Machine-learning estimates, not calculations

compound  theory  remark  work of separation [J/m²]
hexagonal hafnium(0001) with a tetragonal ditantalum boride (101) overlayer  ML-r2SCAN+rVV10  -  4.58
tetragonal Hf5Te4(100) with a cubic LaRu2(110) overlayer  ML-r2SCAN+rVV10  -  2.18
orthorhombic CsCuO(110) with a tetragonal tin(101) overlayer  ML-r2SCAN+rVV10  this method failed a lab check: work of separation  0.34
Fm-3m PrN(100) on F-43m AlAs(100)  ML-r2SCAN+rVV10  -  1.33
trigonal Ni2In3(0001) with a hexagonal Pt2B(0001) overlayer  ML-r2SCAN+rVV10  -  2.97
cubic holmium monotelluride (100) with an orthorhombic iridium monosilicide (011) overlayer  ML-r2SCAN+rVV10  -  1.83
WC-type molybdenum phosphide (0001) with a pyrite-type palladium diarsenide (111) overlayer  ML-r2SCAN+rVV10  -  4.22
cubic lutetium monosulfide (100) with an orthorhombic Ti6Ge5(010) overlayer  ML-r2SCAN+rVV10  -  1.87
cubic gallium antimonide (100) with a tetragonal yttrium disilicide (001) overlayer  ML-r2SCAN+rVV10  this method failed a lab check: work of separation  1.32
cubic copper(I) iodide (110) with a cubic yttrium dititanate (110) overlayer  ML-r2SCAN+rVV10  -  0.36
Al-terminated titanium aluminum carbide 312 (0001) (312 MAX type)–CuAu(101) interface  ML-r2SCAN+rVV10  this method has passed no lab check, and failed one on pairs that react  2.9
fcc rhodium(110) with a monoclinic tantalum diarsenide (10-1) overlayer  ML-r2SCAN+rVV10  -  3.43
M'-GdTaO4(001) with an orthorhombic hafnium monosilicide (110) overlayer  ML-r2SCAN+rVV10  this method failed a lab check: work of separation  1.23
CsCl-type thallium chloride (110) with a L21 Co2MnAl(100) overlayer  ML-r2SCAN+rVV10  this method failed a lab check: work of separation  1.03
ruthenium diboride (210) (ruthenium diboride type)–silver(111) interface  ML-r2SCAN+rVV10  this method has passed no lab check, and failed one on pairs that react  2.45
cubic copper(I) chloride (110) with a cubic Li2AgSb(110) overlayer  ML-r2SCAN+rVV10  -  0.97
pyroxene-type BiGaO3(100) with a cubic LaNi2(100) overlayer  ML-r2SCAN+rVV10  this method failed a lab check: work of separation  2.39
hexagonal tungsten carbide (10-10) with an orthorhombic Cu3Sn(100) overlayer  ML-r2SCAN+rVV10  -  2.94
potassium bromide (110) (rock salt type)–aluminum(001) interface  ML-r2SCAN+rVV10  this method failed a lab check: a work of adhesion's change between two substrates  0.28
orthorhombic strontium zinc oxide (101) with a tetragonal digallium pentatelluride (101) overlayer  ML-r2SCAN+rVV10  -  0.55
hexagonal tungsten carbide (11-20) with a hexagonal SrAg5(0001) overlayer  ML-r2SCAN+rVV10  -  2.83
dinickel silicide (210) (Co2Si type)–titanium aluminide (101) interface  ML-r2SCAN+rVV10  this method has passed no lab check, and failed one on pairs that react  3.74
fcc copper(110) with a NaCl-type neodymium monosulfide (100) overlayer  ML-r2SCAN+rVV10  -  1.64
hexagonal titanium monoselenide (10-10) with a trigonal Co2AlSi2(11-20) overlayer  ML-r2SCAN+rVV10  -  1.67